| crystal | space group | method | shear modulus [GPa] |
|---|---|---|---|
| CrNiP2 | P63/mmc | ML-r²SCAN | 99 |